# ML estimates for known or invented materials (not first-principles results)

Calculations on Rb16ZnCd3O12 in Imm2 with ML-r2SCAN+rVV10 yield an estimated band gap of 1.4 eV.
With ML-r2SCAN, we obtain for Cs28LiGaNi28N12 in I4/mmm a shear modulus of 9 GPa.
With ML-r2SCAN with HSE06 band edges, we obtain for F at the O position in orthorhombic MgZn3O4 in Pmn2_1 (remark: further charges may be stable) a transition level above valence band (+1/0) of 3.2 eV.
Calculations on Hf3Mn in Immm with ML-r2SCAN yield a bulk modulus of 125 GPa.
With ML-r2SCAN, we obtain for Bi6Sn2ON in C2/m an estimated band gap of 0.0 eV.
Calculations on the junction between In0.125Al0.0625Ga0.8125As and GaP0.0625As0.9375 on a (110) GaAs substrate with ML-HSE06 + spin-orbit coupling (remark: this method failed a lab check) yield a hole barrier from the first layer into the second of 0.1 eV.
With ML-r2SCAN, we obtain for monoclinic Ba4Nb3F20 in Cc a mean electron effective mass of 24 electron masses.
With ML-r2SCAN+rVV10, we obtain for monoclinic Sb12Te10Se5S3 in C2/c a bulk modulus of 28 GPa.